Predictions of a model fitted to DFT for materials that may not exist (not simulated directly)

Task: estimate the ML-r2SCAN result for LiSr₂(CN₂)I₃ (Fd-3m).
Answer: phonon free energy at 600 K -147 meV atom⁻¹

Q: What does ML-r2SCAN give for Mn₃Co₄Si₆Ni₈Ir₃ (P-4m2)?
A: The interband contribution to ε2 at 0.75 eV is 28.4.

Q: What does ML-r2SCAN give for Ti₂Ni₂Al (P4₂/mnm)?
A: The elastic modulus c44 is 76.0 GPa.

Q: What does ML-r2SCAN+U give for ScO(OH) (scandium oxyhydroxide) (Pnma) (calculated at 300 K)?
A: The lattice contribution to the thermal diffusivity is 5.3 mm²/s.